{"compound": "triclinic CaAc₄CeNb₆O₂₄", "space_group": "P1̄", "method": "ML-hybrid DFT (HSE06)", "estimated band gap [eV]": 3.75}
{"compound": "tetragonal BiOCl", "space_group": "P4/nmm", "method": "ML-hybrid DFT (HSE06)", "estimated band gap [eV]": 3.64}
{"compound": "VSn2Se2O2F", "space_group": "P4/mmm", "method": "ML-GW (G0W0@r2SCAN)", "estimated band gap [eV]": 0.38}
{"compound": "orthorhombic Fe₂Ga₂Ge", "space_group": "Cmce", "method": "ML-hybrid DFT (HSE06)", "estimated band gap [eV]": 0.00}
{"compound": "SiAg9F18", "space_group": "P212121", "method": "ML-hybrid DFT (HSE06)", "estimated band gap [eV]": 0.69}
{"compound": "SrPrInSe4", "space_group": "Pnma", "method": "ML-hybrid DFT (HSE06)", "remark": "4f levels left out", "estimated band gap [eV]": 2.14}
{"compound": "PdTaO4", "space_group": "C2/m", "method": "ML-hybrid DFT (HSE06)", "estimated band gap [eV]": 1.58}
{"compound": "cubic MgNbIrZn", "space_group": "F4̄3m", "method": "ML-hybrid DFT (HSE06)", "estimated band gap [eV]": 0.70}
{"compound": "AlBO3", "space_group": "Cmcm", "method": "ML-DD-RSH-CAM with spin-orbit coupling", "estimated band gap [eV]": 9.79}
{"compound": "monoclinic Ba₃Pb₉Eu₄I₆Br₆", "space_group": "C2", "method": "ML-hybrid DFT (HSE06)", "estimated band gap [eV]": 0.85}
{"compound": "cubic Y₃RuPt₂O₁₀", "space_group": "Fm3̄m", "method": "ML-hybrid DFT (HSE06)", "estimated band gap [eV]": 1.86}
{"compound": "C7H16B9Rh", "space_group": "Cc", "method": "ML-hybrid DFT (HSE06)", "estimated band gap [eV]": 3.50}
{"compound": "rhombohedral Ce₂SnGaTe₂", "space_group": "R32", "method": "ML-hybrid DFT (HSE06)", "estimated band gap [eV]": 0.00}
{"compound": "orthorhombic Sr₃V₂N₄", "space_group": "Imma", "method": "ML-hybrid DFT (HSE06)", "estimated band gap [eV]": 0.08}
{"compound": "TaAs3O7", "space_group": "P-1", "method": "ML-DD-RSH-CAM with spin-orbit coupling", "estimated band gap [eV]": 5.44}
{"compound": "BSe", "space_group": "P-6m2", "method": "ML-DD-r2SCANH with spin-orbit coupling", "estimated band gap [eV]": 2.86}
{"compound": "orthorhombic FeZr₆Cl₁₄", "space_group": "Cmce", "method": "ML-hybrid DFT (HSE06)", "estimated band gap [eV]": 2.25}
{"compound": "orthorhombic Cs₄Bi₅RuO₁₂", "space_group": "Ibam", "method": "ML-hybrid DFT (HSE06)", "estimated band gap [eV]": 1.94}
{"compound": "Rb3GeTe3", "space_group": "C2/c", "method": "ML-hybrid DFT (HSE06)", "estimated band gap [eV]": 1.94}
{"compound": "hexagonal AgTa₃S₆", "space_group": "P6₃/mcm", "method": "ML-hybrid DFT (HSE06)", "estimated band gap [eV]": 0.00}
{"compound": "triclinic Cs₄BaSrHg₂Bi₄", "space_group": "P1̄", "method": "ML-GW (G0W0@r2SCAN)", "estimated band gap [eV]": 1.09}
{"compound": "orthorhombic Zr₆In₅GaSeS₆", "space_group": "Pba2", "method": "ML-hybrid DFT (HSE06)", "estimated band gap [eV]": 0.00}
{"compound": "cubic NiCr₄Te₄", "space_group": "P4̄3m", "method": "ML-hybrid DFT (HSE06)", "estimated band gap [eV]": 0.00}
{"compound": "monoclinic GaTi₅S₈", "space_group": "C2/m", "method": "ML-hybrid DFT (HSE06)", "estimated band gap [eV]": 0.09}